| compound | space group | method | bulk modulus B$_{0}$ [GPa] |
|---|---|---|---|
| Y4Mg9TiGaIrAu | P4mm | ML-r2SCAN | 57 |